# Estimates from a network trained on simulations for known or invented materials (not calculations)

Within ML-r2SCAN+rVV10, CuBaSbTe₃ (P2₁/m, monoclinic) is found to have an effective hole mass of 0.96 mₑ. Within ML-DFT-r2SCAN, ScWN3 (C2/c) is found to have an effective hole mass of 1.33 mₑ. Within ML-r2SCAN+rVV10, Ga₂SrC₄S₁₀ (I422, tetragonal) is found to have an effective hole mass of 2.29 mₑ. Within ML-DFT-r2SCAN, ordered CaSnSb₀.₅As₁.₅ (Pna2₁, orthorhombic) is found to have an effective hole mass of 0.38 mₑ. C₄₄H₂₆ (Cmc2₁, orthorhombic) was studied in ML-r2SCAN+rVV10, where its effective hole mass equals 4.3 mₑ. Ga₃Th₂Ba₄Sb₃S₂₁ (Cm, monoclinic) was studied in ML-r2SCAN+rVV10, where its effective hole mass equals 3.3 mₑ. Al₂₄H₃₆N₁₀Ni (P-1, triclinic) was studied in ML-r2SCAN+rVV10, where its effective hole mass equals 4.8 mₑ. the sodium gallium iridium chloride NaGaIrCl₆ (P-31c, trigonal) was studied in ML-r2SCAN+rVV10, where its effective hole mass equals 10.4 mₑ.